ML-r²SCAN gives non-crystalline Fe0.74Sn0.19Te0.07 (remark: a learned potential made the glass; the modulus is about 15% above a fully relaxed glass's) a Young's modulus of 91 GPa. ML-r2SCAN with HSE06's shift predicts that non-crystalline Ge0.07As0.53Te0.4 (remark: a learned potential made the glass; this method failed a lab check) has an estimated Tauc gap of 0.70 eV. ML-r2SCAN with HSE06 band edges predicts that a TiAl2/Si(100) Schottky junction, with B segregation (remark: this method failed a lab check) has an electron barrier of 0.34 eV. ML-HSE06 predicts that Sr3InGa2Ge in Pnnm has an estimated band gap of 0.00 eV. ML-r2SCAN+rVV10 with HSE06 band edges gives F-43m TmNiSb(110) on Fm-3m Na2Te(111) (remark: 4f levels left out) a valence offset (film less substrate) of 2.38 eV. ML-r²SCAN predicts that LiScSeS in P3m1, trigonal has an electron effective mass of 0.92 m_e. ML-r2SCAN on a learned potential's paths predicts that vacancy-mediated Al self-diffusion in LuAl3O6 in Pnma, orthorhombic (ion charge: 2, path: the easiest) has a migration barrier of 2.20 eV. ML-r2SCAN+rVV10 predicts that the CaSc3S4(01-18) surface in R-3m, rhombohedral has a work function of 2.50 eV.